Values estimated by a neural network (not calculations)

Calculations on the (100) surface of Ag2CuVTe4 (space group P-42m) with ML-r2SCAN+rVV10 yield a predicted surface bandgap E_g of 0.52 eV. With ML-r2SCAN+rVV10, we obtain for monoclinic OsSbSe (011) (space group P2₁/c, monoclinic) a predicted surface bandgap E_g of 0.00 eV.